| crystal | space group | case | theory | remark | result |
|---|---|---|---|---|---|
| orthorhombic YNiSi | Pnma | - | ML-DFT (r2SCAN) | - | bulk modulus 116 GPa |
| hexagonal TiZn₆Cu₂Sb₃ | P-62m | - | ML-DFT (r2SCAN) | - | free-carrier plasma frequency 3.00 eV |
| monoclinic Ag₂CoSnS₄ | Pm | (100) face | ML-r2SCAN+rVV10 | - | surface formation energy 0.50 J m⁻² |
| orthorhombic SrZnTe₂ | Pbcn | - | ML-r2SCAN+rVV10 | - | bulk modulus 34.6 GPa |
| orthorhombic SrMgSi | Pnma | neutral Va_Si defect, μ_Si at the Si-rich limit | ML-DFT (r2SCAN) | - | formation energy E_f 2.46 eV |
| orthorhombic CaFeNi₂H₆ | Amm2 | - | ML-DFT (r2SCAN) | - | ΔE_f -0.21 eV/atom |
| monoclinic stannic selenite | P2₁/c | Al_Sn defect | ML-r2SCAN with HSE06 band edges | further charges may be stable | (-/0) acceptor level above the valence band 1.17 eV |
| monoclinic Sr₂BeReO₆ | P2₁/c | - | ML-DFT (r2SCAN) | - | predicted band gap 0.00 eV |